Surrogate-model predictions

crystal	method	remark	work of separation [J/m²]
NiAl(110) on Zr-ended ZrB2(0001) (aluminium diboride structure)	ML-estimated r2SCAN+rVV10	this method has passed no lab check, and failed one on pairs that react	4.08
Pd(001) deposited on SiC(11−20) (4H type)	ML-estimated r2SCAN+rVV10	this method failed its lab check	3.55
P4/nmm PrOI(001) on I-42m Cu2CdSnTe4(001)	ML-estimated r2SCAN+rVV10	-	0.19
Pnma NiSi(001) on Cmcm ScGe(111)	ML-estimated r2SCAN+rVV10	-	2.55
fcc Cu(111) on tetragonal HfH2(101)	ML-estimated r2SCAN+rVV10	-	2.61
orthorhombic LiC(101) on trigonal CdAs2O6(10-11)	ML-estimated r2SCAN+rVV10	-	0.72
tetragonal MoB(001) on hexagonal AuSn(10-10)	ML-estimated r2SCAN+rVV10	-	1.76
hexagonal Ti2AlC(0001) on cubic GaAs(111)A	ML-estimated r2SCAN+rVV10	this method failed a lab check: work of separation	3.06
tetragonal TaRu(101) on hexagonal Co(10-11)	ML-estimated r2SCAN+rVV10	-	4.91
Pm-3m ErMg(100) on Pm-3m Cu3Au(111)	ML-estimated r2SCAN+rVV10	-	2.91
cubic ScAl3(111) on tetragonal Ti5Te4(100)	ML-estimated r2SCAN+rVV10	-	0.8
orthorhombic PtSi(011) on L12 NbRh3(100)	ML-estimated r2SCAN+rVV10	-	3.95
Li(110) deposited on wurtzite-structured ZnO(11−20)	ML-estimated r2SCAN+rVV10	this method failed a lab check: a work of adhesion's change between two substrates	1.85
TaN(10-10) (P-62m) on cubic Tl2PtCl6(111)	ML-estimated r2SCAN+rVV10	this method failed a lab check: work of separation	2.01
Pm-3m NdCd(110) on P42/mnm CrO2(110)	ML-estimated r2SCAN+rVV10	-	3.35
cubic Ir(111) on cubic PbTe(110)	ML-estimated r2SCAN+rVV10	this method failed a lab check: work of separation	1.58
tetragonal MgF2(110) on monoclinic SrBi2O4(100)	ML-estimated r2SCAN+rVV10	-	0.34
hexagonal Zr5Si3(10-11) on hexagonal Dy(0001)	ML-estimated r2SCAN+rVV10	-	2.73
trigonal NiTe2(0001) on face-centered cubic Pd(111)	ML-estimated r2SCAN+rVV10	-	2.29
orthorhombic CuSe2(010) on rhombohedral PdCoO2(0001)	ML-estimated r2SCAN+rVV10	-	2.59
rhombohedral MgPSe3(0001) on cubic BaS(100)	ML-estimated r2SCAN+rVV10	-	0.34
Pmmn RuB2(100) on Fm-3m Pt(111)	ML-estimated r2SCAN+rVV10	-	4.27
orthorhombic ZrGe2(010) on cubic ZrO2(111)	ML-estimated r2SCAN+rVV10	this method failed a lab check: work of separation	1.2
rhombohedral perovskite LaCuO3(11-20) on cubic ZrRh3(110)	ML-estimated r2SCAN+rVV10	-	3.96
cubic RuAl(100) on cubic CdTe(100)	ML-estimated r2SCAN+rVV10	this method failed a lab check: work of separation	2.72
Pm-3m SmRh(110) on I4/mmm In(110)	ML-estimated r2SCAN+rVV10	-	1.95
CuZn(110) deposited on fluorite-structured CeO2(110)	ML-estimated r2SCAN+rVV10	this method failed a lab check: a work of adhesion's change between two substrates	1.43
B2 NdHg(100) on cubic LaRh2(100)	ML-estimated r2SCAN+rVV10	-	3.52
α-Ga(111) on CrSi2-type NbGe2(10-10)	ML-estimated r2SCAN+rVV10	-	2.32
Im-3m Mo(110) on Pnma Pt2Ge3(001)	ML-estimated r2SCAN+rVV10	-	3.61
tetragonal Mo3B2(100) on hexagonal NiSb(10-11)	ML-estimated r2SCAN+rVV10	-	3.66
Fm-3m Pd(111) on R-3m SrNiF6(11-20)	ML-estimated r2SCAN+rVV10	this method failed a lab check: work of separation	1.35